Machine-learning estimates, not calculations

According to ML-HSE06, vanadium at an interstitial site adjacent to lithium at an interstitial site in monoclinic hafnium oxide [No. 14] has a pairing energy for neutral pair from neutral constituents (positive means attraction) of 1.1 eV. According to ML-HSE06, interstitial Cu next to interstitial H in monoclinic ZrO2 [P21/c] has an energy released by the reaction Cu_i(+2) + H_i(+1) → Cu_i–H_i(+3) of -0.23 eV. At the ML-HSE06 level, the first-neighbour pair formed by Be at a site normally held by Si and the K_i defect in alpha-quartz SiO2 [P3221] shows a binding energy (attraction positive) for Be_Si(-1) + K_i(+1) → Be_Si–K_i(0) of 1.9 eV.